* WSSe monolayer (S side down)/Cu (111): ML-r2SCAN+rVV10 with HSE06 band edges (remark: this method failed a lab check) Schottky barrier to the conduction band 0.43 eV